Machine-learning estimates, not calculations

P63/mmc Co(10-11) on Pnma Nb2C(100) was studied in surrogate r²SCAN+rVV10, where its ideal work of separation (W_sep) equals 3.33 J m-2.

the hexagonal Co(0001)/hexagonal NbSi₂(0001) interface was studied in surrogate r²SCAN+rVV10, where its ideal work of separation (W_sep) equals 4.27 J m-2.

Within surrogate r²SCAN+rVV10, the orthorhombic BaPd(010)/hcp Lu(0001) interface is found to have an ideal work of separation (W_sep) of 1.69 J m-2.

I4/m Ti5Se4(100) on Pnma Sr3SiO(100) was studied in surrogate r²SCAN+rVV10 (remark: this method failed a lab check: work of separation), where its ideal work of separation (W_sep) equals 0.65 J m-2.